According to ML-hybrid DFT (HSE06), tetragonal Ca14 Cr2 Ir1 La7 Pt15 (P4mm) has a predicted electronic band gap of 0.00 eV.
At the ML-r²SCAN+rVV10 level, hexagonal LaCu2 (10-11)/orthorhombic PtGe2 (110) (remark: this method failed a lab check) shows an ideal work of separation of 2.33 J/m².
At the ML-DFT (r2SCAN) level, the AlSb (001)/Nb3Rh interface shows an interface energy of 0.63 J/m².
At the ML-HSE06 with spin-orbit coupling where it matters, averaged at 300 K, over all directions level, tetragonal Mg1 P2 Si7 (I-4m2) shows an average effective mass of holes with the HSE06 hybrid functional of 0.43 m_0.
According to ML-DFT (r2SCAN), Hf8MgTi2Pb11O33 (P-1) (remark: without LO-TO splitting) has a highest-frequency Γ mode without LO–TO splitting of 789 cm^-1.
At the ML-DFT (r2SCAN) level, trigonal Ga1 Li1 Os1 Si1 Sn2 (P3121) shows a bulk modulus B of 105 GPa.
At the ML-r²SCAN+rVV10 level, a (1 0 0) slab of triclinic aluminum orthophosphate (P-1) shows an ionization energy of 8.09 eV.
At the ML-r²SCAN+rVV10 with HSE06 band edges level, single-layer GeSe on a Pd (100) electrode (remark: this method failed a lab check) shows an n-type SBH of 0.84 eV.
According to ML-DFT (r2SCAN), triclinic Bi5 O23 Sb11 (P1) has an E_f of -1.34 eV atom⁻¹.
At the ML-r²SCAN+rVV10 level, RhNiPt (P-3m1) shows a predicted electronic band gap of 0.00 eV.
According to ML-DFT (r2SCAN), monoclinic P1 Se1 Si2 Ti2 (P21/m) has a predicted electronic band gap of 0.00 eV.
At the ML-r²SCAN+rVV10 with HSE06 band edges level, single-layer SnS on an Y (0001) electrode (remark: this method failed a lab check) shows an n-type SBH of 0.91 eV.
At the ML-DFT (r2SCAN) level, the P_Sb–Sb_P double antisite in orthorhombic O5 P1 Sb1 (P212121) (charge: 0) shows a formation energy of a pair of neighbouring anti-site defects of 3.42 eV.
According to ML-DFT (r2SCAN), hexagonal Mn3 W1 Zr2 (P-62c) has a rigidity modulus of 70 GPa.
According to ML-r²SCAN+U and HSE06, tetragonal Cr2 Ge1 O5 V1 (P4/nmm) has a static relative permittivity of 13.5.
At the ML-DFT (r2SCAN) level, orthorhombic Ca1 Ge4 Pt2 Si8 Sr1 (Pmmm) shows a bulk modulus B of 92 GPa.
According to ML-r²SCAN+rVV10, tetragonal Cd1 Ni11 O24 Te4 (I41/a) (temperature: 300) has an isotopically pure average lattice thermal conductivity at 300 K (r2SCAN, BTE) of 4.8 W/m·K.
According to ML-DFT (r2SCAN), the Sn_Pt–Pt_Sn double antisite in tetragonal Pt5 Sn2 Y1 (I4/mmm) (charge: 0) has a formation energy of a pair of neighbouring anti-site defects of 1.56 eV.
At the ML-r²SCAN+rVV10 level, triclinic As3 B1 In1 K3 (P1) (temperature: 300) shows an isotopically pure average lattice thermal conductivity at 300 K (r2SCAN, BTE) of 0.66 W/m·K.
According to ML-DFT-PBEsol, orthorhombic C10 Mo1 Ta1 Ti10 (Cmmm) has a bulk resistivity at room temperature of 33.1 μΩ·cm.
At the ML-r²SCAN+rVV10 level, F-43m LuNiSb(110) on R-3m Ba3P2O8(0001) (remark: this method failed a lab check) shows an ideal work of separation of 0.70 J/m².
According to ML-PBEsol + spin-orbit coupling, orthorhombic Cr1 Mo2 W6 (Fmmm) has a bulk resistivity at room temperature of 7.4 μΩ·cm.
At the ML-r²SCAN+rVV10 level, orthorhombic As1 Se6 Y3 (Cmc21) shows an effective mass of holes of 0.98 m_0.
At the ML-DD-RSH-CAM level, N on B's site in Sr3B2S6 (C2/c) (remark: further charges may be stable) shows an E(+1/0) - E_VBM of 1.33 eV.
According to ML-RPBE, the (0001) surface of Sc3Ga2N2 (P-6m2) has a ΔE_H (RPBE) of -0.22 eV.
At the ML-hybrid DFT (HSE06) level, monoclinic Ca3 Ga3 N5 (C2/c) shows an ε∞ of 5.21.
At the ML-r²SCAN+rVV10 level, cubic antiperovskite trisodium oxybromide (at 300 K) shows a lattice thermal conductivity without isotope scattering of 2.39 W/m·K.
At the ML-r²SCAN+rVV10 level, a (1 0 0) slab of orthorhombic B1 H4 N1 (Pmma) shows a surface formation energy of 0.15 J/m².
According to ML-r²SCAN+rVV10 with HSE06 band edges, CuZn (110) on rutile-type ZnF2 (110) has an n-type SBH of 1.33 eV.
At the ML-DFT (r2SCAN) level, LiYMgWN4 (I-4) shows a static relative permittivity of 14.0.
At the ML-r²SCAN+rVV10 level, monoclinic Br8 Hg3 Tl2 (C2/m) shows a predicted electronic band gap of 2.42 eV.
At the ML-r²SCAN+rVV10 level, a (2 0 1) slab of cubic Pd1 Rh1 Se1 Si2 Te1 (P213) shows a surface formation energy of 0.88 J/m².